Rough figures, taken from calculations and perturbed at random

1. HfO2 [Pca2_1], tantalum on the hafnium site next to nitrogen on the oxygen site (Ta_Hf–N_O): approximate HSE06 (remark: some electrons of N_O–Ta_Hf(-5) may be the host's own; N_O–Ta_Hf(-5) may not be converged; some electrons of N_O–Ta_Hf(-6) may be the host's own; N_O–Ta_Hf(-6) may not be converged) transition level ε(-5/-6) measured from the VBM 5.7 eV